According to an ML model of a dielectric-dependent hybrid + SOC, the junction between β-AlGaO3 and β-Ga2O3 (substrate: β-Al0.75In0.25GaO3(001)) (remark: this method failed a lab check) has a VBO (β-AlGaO3 − β-Ga2O3) of -0.1 eV.
According to ML-HSE06 + SOC, CdTe/In0.0625Ga0.9375Sb on GaSb(110) (remark: this method failed a lab check) has a CBO (In0.0625Ga0.9375Sb − CdTe) of -0.2 eV.
According to ML-r2SCAN meta-GGA, a neutral boron vacancy in monoclinic La3B2Sb5 in Pc (boron chemical potential at its upper limit) has a formation energy E_f of 0.8 eV.
At the ML-r2SCAN+rVV10 level, hexagonal CuS(0001) grown on β-WP2(021) (remark: this method failed a lab check) shows a W_sep of 1.4 J/m².
According to ML-r2SCAN+rVV10 with HSE06 band edges, zinc-blende AlSb(110) covered by monoclinic Ta2O5(100) has a VBO (Ta2O5 − AlSb) of -3.9 eV.
According to ML-r2SCAN meta-GGA, Hf15NbO32 in P1 (temperature: 300) has an isotopically pure average lattice thermal conductivity at 300 K (r2SCAN, BTE) of 7 W m⁻¹ K⁻¹.
At the ML-HSE06 + SOC level, the junction between GaAs1−xPx (x = 0.8125) and AlxGa1−xAs (x = 0.25) (substrate: Ge(110)) (remark: this method failed a lab check) shows a CBO (Al0.25Ga0.75As − GaAs0.1875P0.8125) of 0.0 eV.
According to ML-r2SCAN+rVV10, the (001) face of orthorhombic AlCa3Sb2P in Cmce has an E_vac − E_VBM of 3.9 eV.
At the ML-r2SCAN+rVV10 with HSE06 band edges level, trigonal CaCd2As2(0001) covered by pyroxene-type BiGaO3(001) shows a VBO (BiGaO3 − CaCd2As2) of -2.6 eV.
According to ML-r2SCAN+rVV10, tetragonal Ga2AuCuAs4 in I-4 (remark: without LO-TO splitting) has a highest Γ-point phonon frequency of 250 cm^-1.
At the ML-HSE06 hybrid DFT level, orthorhombic Ti2BiNaO6 in Pmc21 shows a high-frequency dielectric constant ε∞ of 5.2.
At the ML-r2SCAN with HSE06's shift level, non-crystalline 70BaO–23TiO2–7GeO2 (mol%) (remark: a learned potential made the glass; this method failed a lab check) shows a predicted Tauc band gap of 4.5 eV.